Formula & Symmetry & Theory & Estimated smallest valence-to-conduction band separation at the same k-point [eV] \\
\hline
Li$_{10}$PbSn$_{2}$O$_{10}$ & C2/m & ML-r²SCAN & 2.99 \\